# Learned estimates of DFT results for possibly hypothetical materials

We ran ML-r²SCAN on a (0001) slab of BaAl2Ti2Se8 (P-3) (from the bulk band edges) and found that its ionization energy is 4.89 eV.

We ran ML-r²SCAN on an amorphous SiO2/HfO2 stack with an oxide layer whose cations are 75% scandium and 25% thorium (remark: a learned potential made the glass; this method failed a lab check; the HfO2 is largely crystalline) and found that its ΔVth is -0.186 V.